Machine-learning estimates, not calculations

MoP (10-11) on top of TmMg (110); ML-estimated r2SCAN+rVV10; work of separation 3.4 J/m²
La (111) bonded to Li-terminated γ-LiAlO2-type LiAlO2 (101); ML-estimated r2SCAN+rVV10 (remark: this method failed a lab check: a work of adhesion's change between two substrates); work of separation 0.9 J/m²